Estimates for ideal, clean interfaces

{"compound": "Pm-3m TbHg(111) on Im-3m W(111)", "method": "ML-r2SCAN+rVV10", "work of separation W_sep [J/m²]": 3.57}
{"compound": "Fm-3m InTe(110) on Pm-3m BaZrO3(110)", "method": "ML-r2SCAN+rVV10", "remark": "this method failed a lab check: work of separation", "work of separation W_sep [J/m²]": 1.1}
{"compound": "Mg₃P₂ (110) (Ia-3)/SrF₂ (110) (Fm-3m)", "method": "ML-r2SCAN+rVV10", "work of separation W_sep [J/m²]": 1.14}
{"compound": "V₃B₄ (001) (Immm)/Ta₂C (01-11) (P-3m1)", "method": "ML-r2SCAN+rVV10", "work of separation W_sep [J/m²]": 5.37}
{"compound": "PbSe (110) (Fm-3m)/Ba₃In₂O₆ (001) (I4/mmm)", "method": "ML-r2SCAN+rVV10", "work of separation W_sep [J/m²]": 0.53}
{"compound": "MoP₂ (111) (Cmc2₁)/NbN (10-10) (P-6m2)", "method": "ML-r2SCAN+rVV10", "work of separation W_sep [J/m²]": 1.31}
{"compound": "LiO (0001) (P6₃/mmc)/B₆As (01-12) (R-3m)", "method": "ML-r2SCAN+rVV10", "work of separation W_sep [J/m²]": 1.25}
{"compound": "PtCoO₂ (11-20) (R-3m)/SiTe₂ (0001) (P-3m1)", "method": "ML-r2SCAN+rVV10", "work of separation W_sep [J/m²]": 1.26}
{"compound": "I4/mmm WSi2(101) on P63/mmc V2AlC(0001)", "method": "ML-r2SCAN+rVV10", "work of separation W_sep [J/m²]": 4.6}
{"compound": "Ag (100) (Fm-3m)/TiTe₂ (0001) (P-3m1)", "method": "ML-r2SCAN+rVV10", "work of separation W_sep [J/m²]": 1.01}
{"compound": "Ga (001) (Cmce)/Cu₃Al (100) (Pmmn)", "method": "ML-r2SCAN+rVV10", "work of separation W_sep [J/m²]": 2.23}
{"compound": "Fm-3m CoSi2(111) on P-6m2 MoC(11-20)", "method": "ML-r2SCAN+rVV10", "work of separation W_sep [J/m²]": 3.42}
{"compound": "YCo₅ (10-10) (P6/mmm)/YSi₂ (101) (I4₁/amd)", "method": "ML-r2SCAN+rVV10", "work of separation W_sep [J/m²]": 4.13}
{"compound": "Fd-3m SrPd2(100) on P4/nmm LaCuOSe(102)", "method": "ML-r2SCAN+rVV10", "remark": "this method failed a lab check: work of separation", "work of separation W_sep [J/m²]": 1.34}
{"compound": "CoB (001) (Pnma)/RbLuS₂ (0001) (R-3m)", "method": "ML-r2SCAN+rVV10", "remark": "this method failed a lab check: work of separation", "work of separation W_sep [J/m²]": 0.48}
{"compound": "NiSi₂ (110) (Fm-3m)/Cu₃Sn (100) (Pmmn)", "method": "ML-r2SCAN+rVV10", "work of separation W_sep [J/m²]": 2.15}
{"compound": "Ni₃N (11-21) (P6₃22)/TaN (100) (Fm-3m)", "method": "ML-r2SCAN+rVV10", "work of separation W_sep [J/m²]": 3.3}
{"compound": "P6/mmm ZrB2(11-20) on Pnma IrSi(011)", "method": "ML-r2SCAN+rVV10", "work of separation W_sep [J/m²]": 4.77}
{"compound": "Pbam PbZrO3(001) on I4/m Ba2CaWO6(001)", "method": "ML-r2SCAN+rVV10", "work of separation W_sep [J/m²]": 2.72}
{"compound": "Pm-3m LaMg(110) on Fm-3m TiN(100)", "method": "ML-r2SCAN+rVV10", "work of separation W_sep [J/m²]": 1.63}
{"compound": "Cmmm Ta5B6(010) on Pm-3n V3Ge(110)", "method": "ML-r2SCAN+rVV10", "work of separation W_sep [J/m²]": 6.16}
{"compound": "P-3m1 TiTe2(0001) on P63/mmc Ti(10-10)", "method": "ML-r2SCAN+rVV10", "work of separation W_sep [J/m²]": 2.09}
{"compound": "Sb (0001) (R-3m)/Cs₂SnCl₆ (100) (Fm-3m)", "method": "ML-r2SCAN+rVV10", "remark": "this method failed a lab check: work of separation", "work of separation W_sep [J/m²]": 0.17}
{"compound": "P-6m2 TaN(10-11) on P42/mnm CrO2(100)", "method": "ML-r2SCAN+rVV10", "work of separation W_sep [J/m²]": 3.87}